{"formula": "monoclinic PtGe2S6", "sg": "C2", "xc": "ML-r2SCAN+rVV10", "shear modulus [GPa]": 21}